Na2PdPtIn (Imm2)
functional: ML-r2SCAN+rVV10
bulk elastic modulus: 62 GPa

F-43m CdS(110) on Fd-3m Si(110)
functional: ML-r2SCAN+rVV10
remark: this method failed a lab check
W_sep: 1.76 J/m^2

film of Ti2In5 on AlP (001)
functional: ML-r2SCAN with HSE06 band edges
remark: this method failed a lab check
Schottky barrier height for electrons: 0.60 eV

Rb3Ce2BiSe6 (C2/m), Bi vacancy defect (v_Bi)
functional: ML-DD-RSH-CAM
remark: further charges may be stable
(−1/0) defect level above the top of the valence band: 1.52 eV

NaTaO3/Sr0.5Ba0.5TiO3 (substrate: SrTiO3(001))
functional: an ML model of a dielectric-dependent hybrid + SOC
remark: this method failed a lab check
ΔEc (second layer relative to the first layer): -0.48 eV

W2Fe5SiS2 (P4/mbm), neutral W vacancy, W-rich
functional: ML-r2SCAN
energy of formation: 1.16 eV

film of ZrGa on β-Ga2O3 (-201)
functional: ML-r2SCAN
areal energy density of the interface: -1.48 J/m^2

LaY0.5In0.5O3/BaSn0.5Zr0.5O3 (substrate: KTaO3(001))
functional: an ML model of a dielectric-dependent hybrid + SOC
remark: this method failed a lab check
ΔEv (first layer relative to the second layer): 0.56 eV

Ba7CdGa32O56 (C2), neutral O vacancy defect (v_O), O-rich conditions
functional: ML-r2SCAN
energy of formation: 3.63 eV

Rb2AgP (Cmcm)
functional: an ML model of an optimally tuned hybrid with spin-orbit coupling
predicted Eg: 2.12 eV

magnesium silicon nitride (P3m1)
functional: an ML model of a calculation of effective masses (r2SCAN on HSE06's structure, without spin-orbit coupling)
mean hole effective mass mh*: 1.42 m0

Ba2Te3As2Se3 (P-1), N on the Te site (N_Te)
functional: ML-r2SCAN+rVV10 with HSE06 band edges
remark: further charges may be stable
(−1/0) defect level above the top of the valence band: 0.39 eV

Mn2ZrGe2 (P4/mbm)
functional: ML-r2SCAN
modulus of elasticity in shear: 65 GPa

F-43m BP (100)/R-3m Sr2PI (10-14)
functional: ML-r2SCAN+rVV10
remark: this method failed a lab check
W_sep: 1.28 J/m^2

CdLaAmRuO6 (Pc)
functional: ML-r2SCAN+U
me*: 10.9 m0

Pm-3m LaCd (111)/Pm-3m CsPbF3 (100) stack
functional: ML-r2SCAN+rVV10 with HSE06 band edges
remark: this method failed a lab check
Schottky barrier height for electrons: 0.73 eV

AlZr6Zn2 (C2/m)
functional: ML-r2SCAN
formation energy per atom: -0.19 eV atom⁻¹

Ti4TaRh3 (Im-3m), (321) surface plane
functional: ML-PBEsol
surface energy per unit area: 2.45 J/m^2

ZnAl3SiN5 (P-3m1)
functional: ML-r2SCAN
remark: without LO-TO splitting
highest optical phonon frequency at Γ: 953 cm^-1

ZnO/Ga0.875Al0.125N (substrate: In0.3125Al0.6875N(10−10))
functional: ML-HSE06 + SOC
remark: this method failed a lab check
ΔEv (first layer relative to the second layer): 0.09 eV

FeOsTe4 (P-421m)
functional: ML-r2SCAN
bulk elastic modulus: 90 GPa

amorphous Si56La23Y21 oxide
functional: ML-HSE06
remark: a learned potential made the glass
predicted band gap Eg including band-tail states: 5.79 eV

lanthanum silver oxysulfide (Pcca), Cl on the O site (Cl_O)
functional: ML-HSE06
remark: further charges may be stable
(−1/0) defect level above the top of the valence band: 2.78 eV

monolayer phosphorene on Pt(100)
functional: ML-r2SCAN+rVV10 with HSE06 band edges
remark: this method failed a lab check
Schottky barrier height for electrons: 0.28 eV